Provenance: each value below was estimated by a machine-learned model emulating the named method, and none was calculated or measured. Some random noise has been added.

Question: For one Hf atom in an interstitial position and one Si atom in place of a host P atom side by side in InP (F-43m), what is the complex binding energy (sum of the two neutral formation energies minus that of the neutral pair) in surrogate HSE06? Answer: 2.1 eV.
Within the surrogate HSE06 approximation, the pairing energy (isolated neutral defects minus neutral pair, positive if bound) for the 1NN complex of one As atom in place of a host W atom with an added Cr atom on top of the layer in monolayer WSe2 takes the value about 3.98 eV.
Property: binding energy (neutral pair relative to its separate neutral parts, positive if bound); system: one F atom in an interstitial position in the first coordination shell of the Zr-on-Cd substitution in CdTe; surrogate HSE06 value: about 2.8 eV.
Within the surrogate HSE06 approximation, the defect binding energy (pair and separate parts all uncharged, positive means bound) for InGaZnO4 containing the Ag_i defect and substitutional Si on the O site as nearest neighbours takes the value 2.7 eV.
For a single Cu interstitial and substitutional Al on the Si site in adjacent positions in the 4H-SiC lattice, surrogate HSE06 gives the association energy (energy released on pairing, with all species neutral) as about 3.1 eV.
The value we adopt for the surrogate HSE06 pair binding strength (energy by which the neutral pair lies below its separate neutral constituents) of a complex of a single Ag atom replacing Ga and W at an interstitial site at nearest-neighbour separation in β-Ga2O3 is 5.8 eV.
The surrogate HSE06 functional places the pairing energy (isolated neutral defects minus neutral pair, positive if bound) for the first-neighbour pair formed by the Ni_i defect and Cl on the O sublattice in SrTiO3 (I4/mcm) at -0.5 eV.
The short answer is that the surrogate HSE06 neutral-pair binding energy for Se substituting for O paired with C on the O sublattice at nearest-neighbour distance in quartz-type GeO2 is about 1.75 eV.
Going by surrogate HSE06, the binding energy (cost of moving the two defects far apart, all species neutral) for a complex of substitutional Br on the O site and the Pt interstitial at nearest-neighbour separation in α-Al2O3 should be about 0.7 eV.
In surrogate HSE06, the binding energy (drop in energy from two distant neutral defects to one neutral pair) associated with the As-on-O substitution and the F_O substitutional defect in adjacent positions in the monoclinic HfO2 lattice is 3.0 eV.
[surrogate HSE06] The defect-defect binding energy for Ge substituting for Zn and W at an interstitial site side by side in ZnS (F-43m) (remark: all defects neutral) is about 2.1 eV.
What does surrogate HSE06 give for the neutral-pair binding energy (positive when the pair is more stable than its separate neutral parts) of an extra F atom between lattice sites in the first coordination shell of interstitial B in zinc-blende AlAs? 1.82 eV.
Q: What is the surrogate HSE06 pair binding energy (neutral charge states, negative if unbound) for one Sc atom in an interstitial position with the Mn-on-La substitution as its nearest neighbour in hexagonal La2O3? A: 2.9 eV.
The surrogate HSE06 number for the binding energy (energy released when two neutral defects form a neutral pair) of the Mo_i defect paired with the Ru_i defect at nearest-neighbour distance in bulk 2H-MoS2 is about 0.6 eV.
